ML-HSE06 gives N on S's site in HoZn4P5S6 [I-4m2] (remark: further charges may be stable; 4f levels left out) an acceptor level (0/1-) above Ev of 0.26 eV.

ML-r2SCAN+rVV10 with HSE06 band edges gives N on As's site in As2Se3 [C2/m] (remark: further charges may be stable) an acceptor level (0/1-) above Ev of 0.60 eV.

ML-r2SCAN with HSE06 band edges predicts that Ni on the Zn site in stannite CuZn2GaS4 (remark: further charges may be stable) has an acceptor level (0/1-) above Ev of 1.78 eV.

ML-r2SCAN with HSE06 band edges predicts that Ta on the Ti site in orthorhombic Ti3O3N2 [Cmcm, #63] (remark: further charges may be stable) has an acceptor level (0/1-) above Ev of 2.88 eV.

ML-HSE06 predicts that a Se-site vacancy in tetragonal Zn2AlBSe4 [I-4, #82] (remark: further charges may be stable) has an acceptor level (0/1-) above Ev of 1.74 eV.

ML-HSE06 predicts that C on the N site in orthorhombic Mg8B5N10I [Imma, #74] (remark: further charges may be stable) has an acceptor level (0/1-) above Ev of 2.05 eV.

ML-DD-RSH-CAM predicts that N on S's site in GeS2 [I41/acd] (remark: further charges may be stable) has an acceptor level (0/1-) above Ev of 1.81 eV.

ML-DD-RSH-CAM gives Co on the Y site in cubic Y2Ge2O7 [Fd-3m, #227] (remark: further charges may be stable) an acceptor level (0/1-) above Ev of 2.65 eV.

ML-HSE06 predicts that Bi on the Sb site in tetragonal AlSbO4 [I-4, #82] (remark: further charges may be stable) has an acceptor level (0/1-) above Ev of 3.84 eV.

ML-r2SCAN with HSE06 band edges predicts that Zn on the Sn site in orthorhombic Ag2SnGeS4 [Pmn21, #31] (remark: further charges may be stable) has an acceptor level (0/1-) above Ev of 1.79 eV.

ML-HSE06 predicts that the H interstitial in β-BiNbO4 (remark: further charges may be stable) has an acceptor level (0/1-) above Ev of 3.54 eV.

ML-HSE06 gives Zn on the Ga site in hexagonal GaSb [P63mc, #186] (remark: further charges may be stable) an acceptor level (0/1-) above Ev of 0.01 eV.

ML-r2SCAN with HSE06 band edges gives Si on the As site in luzonite Cu3AsS4 (remark: further charges may be stable) an acceptor level (0/1-) above Ev of 0.00 eV.

ML-r2SCAN+rVV10 with HSE06 band edges predicts that a Cs-site vacancy in rhombohedral Cs4ZnSb2 [R-3m, #166] (remark: further charges may be stable) has an acceptor level (0/1-) above Ev of 0.40 eV.

ML-r2SCAN with HSE06 band edges predicts that interstitial N in Sr3MoN4 [Pmn21] (remark: further charges may be stable) has an acceptor level (0/1-) above Ev of 1.89 eV.

ML-DD-RSH-CAM gives O vacancy in AsTaO4 [P2/c] (remark: further charges may be stable) an acceptor level (0/1-) above Ev of 4.16 eV.

ML-HSE06 predicts that antisite Li on the Se sublattice in monoclinic LiAg2SbSeS3 [P21/c, #14] (remark: further charges may be stable) has an acceptor level (0/1-) above Ev of 1.08 eV.

ML-DD-RSH-CAM gives the H interstitial in monoclinic Bi2Ti2O7 [C2/m, #12] (remark: further charges may be stable) an acceptor level (0/1-) above Ev of 4.01 eV.

ML-HSE06 gives N on the S site in orthorhombic Ga2S3 [Imm2, #44] (remark: further charges may be stable) an acceptor level (0/1-) above Ev of 0.51 eV.

ML-r2SCAN with HSE06 band edges gives K on the Ba site in orthorhombic BaZn2Si2O7 [Cmcm, #63] (remark: further charges may be stable) an acceptor level (0/1-) above Ev of 1.33 eV.

ML-HSE06 gives a Cu-site vacancy in monoclinic CuNbO3 [C2/m, #12] (remark: further charges may be stable) an acceptor level (0/1-) above Ev of 0.41 eV.

ML-r2SCAN with HSE06 band edges gives Ni on the Mg site in trigonal MgZn4S5 [P3m1, #156] (remark: further charges may be stable) an acceptor level (0/1-) above Ev of 2.46 eV.

ML-HSE06 gives N on S's site in Zn4(P2S6)3 [C2/m] (remark: further charges may be stable) an acceptor level (0/1-) above Ev of 0.70 eV.

ML-HSE06 gives N on the Se site in monoclinic Sc2Se3 [C2/m, #12] (remark: further charges may be stable) an acceptor level (0/1-) above Ev of 0.00 eV.

ML-r2SCAN+rVV10 with HSE06 band edges gives Mn on the Nb site in cubic Cu3NbTe4 [P-43m, #215] (remark: further charges may be stable) an acceptor level (0/1-) above Ev of 0.78 eV.

ML-r2SCAN+rVV10 with HSE06 band edges predicts that Y on Te's site in ZnInAsTe [R3m] (remark: further charges may be stable) has an acceptor level (0/1-) above Ev of 0.49 eV.

ML-DD-RSH-CAM gives Re on the Ta site in monoclinic LuTaO4 [P2/c, #13] (remark: further charges may be stable) an acceptor level (0/1-) above Ev of 4.60 eV.

ML-HSE06 gives antisite Mg on the In sublattice in rhombohedral Mg2InNbO6 [R3m, #160] (remark: further charges may be stable) an acceptor level (0/1-) above Ev of 0.77 eV.

ML-HSE06 gives Os on the W site in rhombohedral Sr3W2O9 [R-3c, #167] (remark: further charges may be stable) an acceptor level (0/1-) above Ev of 1.85 eV.

ML-HSE06 gives Sb on Br's site in Cu3P4S3Br3 [Pnma] (remark: further charges may be stable) an acceptor level (0/1-) above Ev of 1.48 eV.

ML-r2SCAN with HSE06 band edges gives a Ba interstitial in orthorhombic Ba2CaGe3Se7 [Pna21, #33] (remark: further charges may be stable) an acceptor level (0/1-) above Ev of 1.73 eV.

ML-HSE06 predicts that N on O's site in YGaO3 [Pnma] (remark: further charges may be stable) has an acceptor level (0/1-) above Ev of 2.32 eV.